Estimates, from a fitted model

Columns: ML-estimated polycrystalline bulk modulus [GPa]; ML-estimated average atomic volume [Å³]; ML-estimated formation energy [eV/atom]; ML-estimated Debye characteristic temperature [K]
Ca2O, 41 24.9 -2.14 340
BaMnP2, 56 23.5 -0.89 310
LaSiO4, 130 13.00 -3.51 470
NaSrZn2F7, 62 13.10 -3.12 340
TiC0.294N0.686, 280 9.79 -1.60 930
Ge3Sb4, 42 27.7 0.03 220
Ru4Bi12La, 79 26.3 -0.14 170
SnGeTe4, 24 32.5 -0.18 160
Mn4Sb2O9, 150 11.76 -1.91 460
YCsS2, 46 28.8 -2.17 270
Sr3WNb0.9Ta0.1O8.5, 100 13.40 -3.02 390
MnI4, 13 38.9 -0.43 120
TiBZr3 (Pm-3m), 110 18.63 -0.30 340
ScSi3Pd2, 150 15.53 -0.75 410
Ru2Lu2O7, 210 11.58 -2.46 450
BiSiO3F, 66 13.74 -2.45 340
Mg0.98Pt0.02Co2, 120 13.48 -0.05 390
Sr0.97Eu0.03H2, 38 15.15 -0.61 350
Sn3As4, 48 24.5 -0.10 240
Si2Hg6Te7, 29 31.0 -0.16 130
Co2Te3, 69 20.6 -0.20 250
Cl3CsGeH4O2, 11 19.06 -1.24 170
Zn3S4, 66 19.29 -0.79 320
GaTa, 190 16.27 -0.29 330
Sb5S4, 33 25.8 -0.23 200
HgAsSO3Cl7 (P21/c), 12 23.8 -0.81 150
CaTi0.35Si1.65O5 (C2/c, monoclinic), 120 12.06 -3.28 620
K4RuO4, 39 18.66 -1.54 280
Cs0.16Rb3.84PbI6 (R-3c, rhombohedral), 10 46.5 -1.38 100
titanium tritelluride (TiTe3), 41 26.4 -0.64 190
BaAsH3S5, 22 20.8 -0.68 220
NdMn2, 63 19.20 -0.04 230